# Neural-network predictions for known or invented materials (not first-principles results)

Within ML-r²SCAN, SrZnOSe [P6$_3$mc] is found to have a total IR intensity of 1602 km/mol. Within ML-r²SCAN, ordered YMg$_{0.8}$Zn$_{0.2}$ [P4/mmm] is found to have a cohesion energy of 3.07 eV atom⁻¹. Within ML-r²SCAN, the lanthanum gallium chloride La$_3$GaCl$_4$ [P4/mmm] is found to have a maximum Drude plasma frequency of 2.52 eV. Within ML-r2SCAN+U shifted to the HSE06 gap, Co$_2$Ti$_3$W(PO$_4$)$_6$ [R3] is found to have an optical anisotropy Δn (589 nm) of 0.28. Within ML-r²SCAN, KGaAsH [P3m1] is found to have a ΔE(VB1–VB2) of 0.000 eV. Within ML-r²SCAN, ordered Rb$_{0.5}$K$_{1.5}$ZnSn [P1] is found to have a cohesion energy of 1.82 eV atom⁻¹. Within ML-r²SCAN, the Ta-Ir-Sn compound TaIrSn [Pnma] is found to have an interband contribution to ε$_2$ at 2 eV of 23.2. A (100) slab of titanium silicide Ti$_3$Si [Fm-3m] was studied in ML-r²SCAN, where its isotropic part of the surface stress tensor (positive for tension) equals 2.39 N/m.